Estimated by a model fitted to DFT

| Crystal | Theory | Remark | Interfacial work of separation [J/m2] |
|---|---|---|---|
| Pm-3m HfIr3(111) on P4/mmm MnPt(101) | estimated r2SCAN+rVV10 | - | 4.8 |
| Ibam V6Si5(011) on I41/amd ThCl4(100) | estimated r2SCAN+rVV10 | this method failed a lab check: work of separation | 0.6 |